(201) TaMoIr2 surface (space group P2/m) by ML-r2SCAN => electron work function 4.8 eV